Im-3m Li(100) on F-43m GaN(100) | ML-r2SCAN+rVV10 with HSE06 band edges (remark: this method failed a lab check) | Schottky barrier Φ_n 0.81 eV
Fm-3m Au(100) on P21/c TlAsS2(001) | ML-r2SCAN+rVV10 with HSE06 band edges (remark: this method failed a lab check) | Schottky barrier Φ_n 0.87 eV
TaP(001) [I41md]/NaTlO2(10-14) [R-3m] interface | ML-r2SCAN+rVV10 with HSE06 band edges (remark: this method failed a lab check) | Schottky barrier Φ_n -0.66 eV
Ta2Si(101) [I4/mcm]/Li2Te(111) [Fm-3m] interface | ML-r2SCAN+rVV10 with HSE06 band edges (remark: this method failed a lab check) | Schottky barrier Φ_n 0.86 eV
AcH2(111) [Fm-3m]/AgCd2GaS4(100) [Pmn21] interface | ML-r2SCAN+rVV10 with HSE06 band edges (remark: this method failed a lab check) | Schottky barrier Φ_n 0.00 eV
W(110) [Im-3m]/Sr2Ta2O7(010) [Cmcm] interface | ML-r2SCAN+rVV10 with HSE06 band edges (remark: this method failed a lab check) | Schottky barrier Φ_n -0.03 eV
CoGa(110) [Pm-3m]/Cu2CdSiS4(010) [Pmn21] interface | ML-r2SCAN+rVV10 with HSE06 band edges (remark: this method failed a lab check) | Schottky barrier Φ_n 1.06 eV
Mo(110) [Im-3m]/Ta3N5(110) [Cmcm] interface | ML-r2SCAN+rVV10 with HSE06 band edges (remark: this method failed a lab check) | Schottky barrier Φ_n 0.21 eV
Al(111) [Fm-3m]/PtAsS3(001) [C2/m] interface | ML-r2SCAN+rVV10 with HSE06 band edges (remark: this method failed a lab check) | Schottky barrier Φ_n 0.51 eV
MnAl(001) [P4/mmm]/La2O3(110) [Ia-3] interface | ML-r2SCAN+rVV10 with HSE06 band edges (remark: this method failed a lab check) | Schottky barrier Φ_n 1.00 eV
CoSi(100) [P213]/SiC(110) [F-43m] interface | ML-r2SCAN+rVV10 with HSE06 band edges (remark: this method failed a lab check) | Schottky barrier Φ_n 0.71 eV
Au(110) [Fm-3m]/Sr2GeSe4(100) [Ama2] interface, fit 4 | ML-r2SCAN+rVV10 with HSE06 band edges (remark: this method failed a lab check) | Schottky barrier Φ_n 0.83 eV
TaAs(103) [I41md]/MoSe2(0001) [P63/mmc] interface | ML-r2SCAN+rVV10 with HSE06 band edges (remark: this method failed a lab check) | Schottky barrier Φ_n 0.71 eV
Ti3AlC2(0001) [P63/mmc]/GaSe(0001) [P63/mmc] interface | ML-r2SCAN+rVV10 with HSE06 band edges (remark: this method failed a lab check) | Schottky barrier Φ_n 1.27 eV
Pm-3m ScPd3(100) on Pmc21 AlGaN2(010) [wurtzite (10-10)] | ML-r2SCAN+rVV10 with HSE06 band edges (remark: this method failed a lab check) | Schottky barrier Φ_n 2.16 eV
Ti2AlN(0001) [P63/mmc]/ZrS2(0001) [P63/mmc] interface | ML-r2SCAN+rVV10 with HSE06 band edges (remark: this method failed a lab check) | Schottky barrier Φ_n 0.25 eV
BaAg2(011) [Imma]/AlP(110) [F-43m] interface | ML-r2SCAN+rVV10 with HSE06 band edges (remark: this method failed a lab check) | Schottky barrier Φ_n 0.64 eV
Al(111) [Fm-3m]/La2Si2O7(001) [P21/c] interface | ML-r2SCAN+rVV10 with HSE06 band edges (remark: this method failed a lab check) | Schottky barrier Φ_n 2.49 eV
ZrN(100) [Fm-3m]/SrS(100) [Fm-3m] interface | ML-r2SCAN+rVV10 with HSE06 band edges (remark: this method failed a lab check) | Schottky barrier Φ_n 0.16 eV
TaNi2(110) [I4/mmm]/ZnS(0001)A [P63mc] [4H polytype] interface | ML-r2SCAN+rVV10 with HSE06 band edges (remark: this method failed a lab check) | Schottky barrier Φ_n 1.73 eV
P42/mnm RuO2(100) on Fm-3m LiBr(100) | ML-r2SCAN+rVV10 with HSE06 band edges (remark: this method failed a lab check) | Schottky barrier Φ_n 4.34 eV
NbSe2(0001) [P63/mmc]/HfZrO4(001) [P-1] [baddeleyite (001)] interface | ML-r2SCAN+rVV10 with HSE06 band edges (remark: this method failed a lab check) | Schottky barrier Φ_n 3.04 eV
Nb3Sn(110) [Pm-3n]/GeTe(11-20) [R3m] interface | ML-r2SCAN+rVV10 with HSE06 band edges (remark: this method failed a lab check) | Schottky barrier Φ_n 0.56 eV
R-3m Bi(0001) on Pm-3m BaSnO3(100), fit 3 | ML-r2SCAN+rVV10 with HSE06 band edges (remark: this method failed a lab check) | Schottky barrier Φ_n 0.12 eV
Mo2GaC(10-10) [P63/mmc]/SiC(110) [F-43m] interface | ML-r2SCAN+rVV10 with HSE06 band edges (remark: this method failed a lab check) | Schottky barrier Φ_n 0.54 eV
TaSe3(10-1) [P21/m]/NaCl(100) [Fm-3m] interface, fit 2 | ML-r2SCAN+rVV10 with HSE06 band edges (remark: this method failed a lab check) | Schottky barrier Φ_n 4.16 eV
TbZn(110) [Pm-3m]/Te(10-10) [P3121] interface | ML-r2SCAN+rVV10 with HSE06 band edges (remark: this method failed a lab check; 4f levels left out) | Schottky barrier Φ_n 0.32 eV
TiN(100) [Fm-3m]/ScNbO4(010) [P2/c] interface | ML-r2SCAN+rVV10 with HSE06 band edges (remark: this method failed a lab check) | Schottky barrier Φ_n 0.58 eV
Pmmn Cu3Ge(100) on P21/c La2Si2O7(001) | ML-r2SCAN+rVV10 with HSE06 band edges (remark: this method failed a lab check) | Schottky barrier Φ_n 3.33 eV
MoC(10-11) [P-6m2]/CrN(100) [Fm-3m] interface | ML-r2SCAN+rVV10 with HSE06 band edges (remark: this method failed a lab check) | Schottky barrier Φ_n 0.39 eV
AcH2(110) [Fm-3m]/SrTiO3(100) [Pm-3m] interface | ML-r2SCAN+rVV10 with HSE06 band edges (remark: this method failed a lab check) | Schottky barrier Φ_n 0.07 eV
Pm-3m LaZn(110) on P63/mmc AgCoO2(10-10) | ML-r2SCAN+rVV10 with HSE06 band edges (remark: this method failed a lab check) | Schottky barrier Φ_n 0.99 eV